Machine-learning estimates, not calculations

Crystal; Space group; Case; Theory; Remark; Result
monoclinic HfO2; P21/c; Sn on Hf's site next to interstitial N; ML-HSE06; shallow levels aren't counted; ε(3+/2+) − E_v 1.19 eV
wurtzite gallium nitride; -; Ga self-interstitial neighboring a F dopant on a N site; ML-predicted HSE06; shallow levels aren't counted; ε(+/0) − E_v 3.02 eV
baddeleyite (zirconia); -; Li in an interstitial position neighboring a Ta dopant on a Zr site; estimated HSE06; shallow levels aren't counted; ε(+/0) − E_v 4.9 eV
α-quartz silica; -; K in an interstitial position neighboring an As dopant on a Si site; surrogate HSE06; -; binding energy E_b (positive means attraction) for Fermi energy at the conduction band edge 0.68 eV
beta-Si3N4; P63/m; Ge on Si's site next to In on Si's site; ML-HSE06; -; binding energy E_b (positive means attraction) for Fermi energy at mid-gap -0.09 eV
corundum alumina; -; Sb_i migration, triply positive; estimated HSE06; -; migration barrier 2.91 eV
4H-SiC; P63mc; Cl on Si's site next to Si on C's site; estimated HSE06; shallow levels aren't counted; ε(-/2-) − E_v 3.13 eV
argutite (germanium dioxide); -; F dopant on an O site neighboring a Br dopant on an O site; estimated HSE06; -; binding energy E_b (positive means attraction) for (Br_O-F_O)^{×} from Br_O^{•} + F_O^{•} + 2 e⁻ 0.08 eV
beta-Ga2O3; C2/m; Hf on Ga's site next to W on Ga's site; surrogate HSE06; -; binding energy E_b (positive means attraction) for neutral defects 0.07 eV